Surrogate-model predictions

Compound  Symmetry  Case  Theory  Remark  Result
c-BN  -  1NN complex of a single Ga atom replacing N with the Zr-on-B substitution  surrogate HSE06  shallow levels aren't counted  ε(+3/+2) − E_V 0.5 eV
monoclinic Ga2O3  -  Mo on the Ga sublattice adjacent to the Cr interstitial  ML-estimated HSE06  shallow levels aren't counted  ε(+4/+3) above the valence band maximum 1.42 eV
α-Al2O3  -  substitutional C on the O site and the N_i defect side by side  ML-HSE06  shallow levels aren't counted  (-1/-3) level measured from the valence band maximum 5.56 eV
3C-SiC  -  P_C substitution next to a Ni_i interstitial  ML-estimated HSE06  shallow levels aren't counted  (+2/+1) level measured from the valence band maximum 0.39 eV
monoclinic ZrO2  -  nearest-neighbor pair of silicon on the zirconium site and indium replacing a zirconium atom  ML-HSE06  shallow levels aren't counted  transition level above valence band (-1/-2) 4.99 eV
2H-MoS2  P63/mmc  niobium on the molybdenum site paired with substitutional tantalum on the molybdenum sublattice  estimated HSE06  shallow levels aren't counted  transition level for -1/-2 relative to the VBM 0.36 eV
bixbyite Y2O3  -  Ga_O-Na_i pair  surrogate HSE06  shallow levels aren't counted  thermodynamic charge transition level (0/-2) from the valence band 5.51 eV
alpha-quartz SiO2  P3221  1NN complex of one C atom in place of a host Si atom with the Li_i defect  ML-predicted HSE06  shallow levels aren't counted  transition level for +2/+1 relative to the VBM 0.06 eV
HfSiO4  I41/amd  one N atom in an interstitial position with an interstitial Ni atom as its nearest neighbour  ML-estimated HSE06  shallow levels aren't counted  position of the +3/+2 level above the VBM 1.51 eV
zircon, ZrSiO4  -  Fe on Si's site next to a vacancy of O  ML-HSE06  shallow levels aren't counted  transition level above valence band (0/-1) 4.2 eV
c-Si  -  nearest-neighbor pair of a Fe_i interstitial and substitutional Se on the Si sublattice  surrogate HSE06  shallow levels aren't counted  thermodynamic +2/+1 level above the valence band 0.47 eV
wurtzite ZnO  P63mc  C atom occupying a Zn site paired with Sc substituting for Zn  ML-estimated HSE06  shallow levels aren't counted  transition level above valence band (+3/+1) 1.75 eV
zinc-blende GaP  -  nearest-neighbor pair of substitutional Ti on the Ga sublattice and Hf substituting for Ga  ML-estimated HSE06  shallow levels aren't counted  transition level above valence band (+1/0) 1.5 eV
rhombohedral LaAlO3  -  single Cu interstitial with an extra F atom between lattice sites as its nearest neighbour  estimated HSE06  shallow levels aren't counted  ε(+2/+1) referenced to the valence band edge 0.87 eV
quartz-type GeO2  -  extra H atom between lattice sites directly beside C occupying one Ge site  ML-estimated HSE06  shallow levels aren't counted  E(+1/-1) − E_VBM 4.52 eV
alpha-SnO  P4/nmm  Cd atom occupying a Sn site next to a Mn atom occupying a Sn site  ML-HSE06  shallow levels aren't counted  ε(+1/0) referenced to the valence band edge 0.16 eV
baddeleyite-type HfO2  -  N_O substitutional defect and a single As atom replacing O on neighbouring sites  ML-predicted HSE06  shallow levels aren't counted  +6/+4 thermodynamic level (from VBM) 1.24 eV
zinc-blende ZnS  -  1NN complex of the F_S substitutional defect with Zr substituting for Zn  estimated HSE06  shallow levels aren't counted  +3/+1 level relative to the VBM 1.45 eV
diamond  -  1NN complex of one Fe atom in an interstitial position with Si on the C sublattice  ML-HSE06  shallow levels aren't counted  +1/0 level, VBM-referenced 3.49 eV
wurtzite GaN  -  F_i defect next to S at a site normally held by N  ML-predicted HSE06  shallow levels aren't counted  transition level above valence band (+2/0) 0.26 eV
tetragonal SrTiO3  -  nearest-neighbor pair of substitutional Na on the Sr sublattice and Cd at a Sr site  ML-HSE06  shallow levels aren't counted  0/-1 charge-state transition energy above the VBM 0.45 eV
germanium  -  first-neighbour pair formed by the Si_Ge substitutional defect and the Ba_Ge substitutional defect  ML-estimated HSE06  shallow levels aren't counted  0/-1 level, VBM-referenced 0.61 eV
Si2N2O  Cmc21  magnesium atom occupying a silicon site beside a C_Si substitution  ML-HSE06  shallow levels aren't counted  transition level above valence band (-1/-2) 2.41 eV
crystalline InGaZnO4, with Ga and Zn ordered in rows  -  first-neighbour pair formed by Y at a site normally held by Ga and a single Li atom replacing In  surrogate HSE06  shallow levels aren't counted  ε(+1/0) − E_V 0.49 eV
bixbyite In2O3  Ia-3  substitutional Y on the In sublattice next to a F atom at an interstitial site  ML-estimated HSE06  shallow levels aren't counted  transition level above valence band (0/-1) 0.98 eV
2H-WSe2  -  P in place of one Se atom beside P on the Se site  ML-HSE06  shallow levels aren't counted  ε(-1/-2) above the valence band maximum 0.53 eV
β-Si3N4  P63/m  interstitial Si beside P at a Si site  estimated HSE06  shallow levels aren't counted  +1/-1 thermodynamic level (from VBM) 2.93 eV
cubic ZnSe  -  B on Zn's site next to P on Zn's site  estimated HSE06  shallow levels aren't counted  transition level above valence band (+2/0) 1.38 eV
zinc-blende ZnTe  -  interstitial H with a single W atom replacing Zn as its nearest neighbour  estimated HSE06  shallow levels aren't counted  ε(+3/+2) − E_V 0.04 eV
wurtzite AlN  -  Re replacing an Al atom paired with an extra, interstitial Co atom  estimated HSE06  shallow levels aren't counted  ε(0/-1) above the valence band maximum 4.76 eV
MgO  Fm-3m  C_Mg-H_i pair  ML-predicted HSE06  shallow levels aren't counted  E(-2/-3) − E_VBM 6.14 eV
alpha-BeO  -  complex of Re on the Be sublattice and Mg on the Be sublattice at nearest-neighbour separation  ML-estimated HSE06  shallow levels aren't counted  thermodynamic charge transition level (+1/0) from the valence band 6.11 eV